Estimates, from a fitted model

For each compound: ML-estimated formation enthalpy [eV/atom]; ML-estimated volume per atom [Å³]
ThCo0.95Ir0.05 (Cmcm) is -0.33, 21.0
Gd2.96Th0.04Fe5O12 is -2.56, 12.13
ThFeI4Br3 is -1.11, 36.7
U2.3Ti0.7O6 is -3.61, 13.23
B5 Th1 is -0.57, 10.29
PuSn is -0.65, 27.3
neptunium trisulfide is -1.34, 21.9
Rb4NpO5 is -2.33, 20.2
RaLiHF4 is -3.20, 13.40